# Learned estimates of DFT results for real and hypothetical materials (not calculations)

Crystal & Space group & Functional & Hole DOS mass m$_{dh}$ [m₀] \\
\hline
CuFeMn$_{2}$Li$_{2}$Cl$_{11}$ & P1, no. 1 & ML-r²SCAN+U+rVV10 & 4 \\